orthorhombic YCuS$_2$(100) covered by skutterudite IrAs$_3$(110) / ML-r2SCAN+rVV10 with HSE06 band edges / valence band lineup (IrAs$_3$ measured from YCuS$_2$): 1.78 eV
Be$_2$GaNaS$_4$ (R3c) / ML-HSE / predicted band-gap energy: 3.48 eV
ordered Zn$_{0.25}$Mg$_{0.75}$Te (P6$_3$mc), (11$\bar{2}$0) slab / ML-r2SCAN+rVV10 / surface energy per unit area: 0.41 J m-2
BaCaS2 (R-3m) / ML-r2SCAN and r2SCAN+rVV10 / high-frequency dielectric constant ε$_∞$: 4.56
Co$_3$FO (F222) / ML-HSE / predicted band-gap energy: 0.59 eV
C$_2$Ge$_2$MnTi$_3$ (P3m1) / ML-r²SCAN / Drude plasma frequency: 3.48 eV
a-HfO$_2$ with a crystalline Mo$_3$Ta overlayer, with 7 interfacial O atoms per nm² / ML-r²SCAN (remark: a learned potential made the glass) / rigid work of separation: 2.84 J m-2
La2WInC3 (Cm) / ML-r²SCAN / bulk modulus: 99 GPa
InRh$_3$S$_6$ (I4$_1$/amd) / ML-HSE / predicted band-gap energy: 1.40 eV
Pt(111)/LiTaO$_3$(10$\bar{1}$0) (lithium niobate structure) interface / ML-r2SCAN+rVV10 with HSE06 band edges / electron barrier height: 2.26 eV
PRhS$_4$ (C2/m), (110) slab / ML-r²SCAN / ionization potential: 5.97 eV
KO$_9$Pu$_2$Ra$_2$Zr (I4/mmm) / ML-HSE / formation enthalpy: -3.01 eV/atom
(SiO$_2$)$_{0.97}$(MgO)$_{0.03}$ glass / ML-r²SCAN (remark: a learned potential made the glass) / predicted bandgap energy with band tails included: 5.08 eV
Nb(110)/AlPO$_4$(10$\bar{1}$2) (berlinite structure) interface / ML-r2SCAN+rVV10 (remark: this method failed a lab check) / work of separation: 1.41 J m-2
Ge/Si0.53125Ge0.46875 on Si0.9375Ge0.0625(001) / ML-HSE06+SOC (remark: this method failed a lab check) / conduction band lineup (Si$_{0.53125}$Ge$_{0.46875}$ measured from Ge): -0.23 eV
glassy Ni$_{40}$Co$_{25}$Ta$_5$B$_{30}$ / ML-r²SCAN (remark: a learned potential made the glass) / mass density ρ$_m$: 8.90 g cm⁻³
Al$_2$GeO$_5$ (Pnma), (010) slab / ML-r²SCAN / ionization potential: 8.24 eV
FrSrAs (P4/nmm) / ML-r2SCAN+rVV10 / m$_h$*: 1.35 m_e
Mn$_3$O$_{10}$Si$_2$SnSr (P$\bar{1}$) / ML-r2SCAN+U / m$_h$*: 10.8 m_e
amorphous B66Ni18Si16 oxide / ML-r2SCAN+rVV10 (remark: a learned potential made the glass) / mass density ρ$_m$: 2.28 g cm⁻³
HfNa$_3$O$_{11}$P$_3$ (P$\bar{1}$) / ML-r²SCAN / predicted band-gap energy: 5.80 eV
Hf$_6$O$_{21}$SnTi$_4$ (P$\bar{1}$) / ML-HSE / predicted band-gap energy: 2.77 eV
CuIr$_2$Zn$_3$ (Cmmm) / ML-DFT-LDA / predicted band-gap energy: 0.00 eV
junction between K$_{0.5}$Na$_{0.5}$TaO$_3$ and Ba$_{0.5}$Pb$_{0.5}$HfO$_3$, strained to SrHfO$_3$ (001) / an ML model of a dielectric-dependent hybrid+SOC (remark: this method failed a lab check) / conduction band lineup (Ba$_{0.5}$Pb$_{0.5}$HfO$_3$ measured from K$_{0.5}$Na$_{0.5}$TaO$_3$): 1.06 eV
junction between In$_{0.5625}$Al$_{0.1875}$Ga$_{0.25}$As and GaAs$_{0.9375}$P$_{0.0625}$, strained to GaAs (001) / ML-HSE06+SOC (remark: this method failed a lab check) / valence band lineup (In$_{0.5625}$Al$_{0.1875}$Ga$_{0.25}$As measured from GaAs$_{0.9375}$P$_{0.0625}$): 0.11 eV
Mg$_8$O$_{32}$P$_8$Sr$_3$V (P$\bar{3}$), (0001) slab / ML-r²SCAN / ionization potential: 2.79 eV
MnTi4(PO4)6 (I41/amd) / ML-r2SCAN+U / shear modulus G: 65 GPa
Zr6Zn7 (R-3m), (10-11) surface / ML-r²SCAN / surface energy per unit area: 1.73 J m-2
amorphous Ge0.9Ga0.1O1.95 on GaN / ML-r2SCAN with hybrid band edges (remark: a learned potential made the glass; this method failed a lab check) / conduction band discontinuity (Ge$_{0.9}$Ga$_{0.1}$O$_{1.95}$ relative to GaN): 0.90 eV
Fd-3m Si(110) on R-3m Ge4As2Te7(0001) / ML-r2SCAN+rVV10 (remark: this method failed a lab check) / work of separation: 0.87 J m-2
Li$_2$Se (Fm$\bar{3}$m), point defect H$_{\mathrm{i}}$ / an ML model of the study of a defect (r2SCAN, against HSE06's band edges) (remark: further charges may be stable) / energy of formation of the defect with the Fermi energy at the gap centre, in the growth limit that favours it: 2.32 eV
monoclinic SrAl$_4$O$_7$(100) covered by cubic NaCl(100) / ML-r2SCAN+rVV10 with HSE06 band edges / valence band lineup (NaCl measured from SrAl$_4$O$_7$): -0.45 eV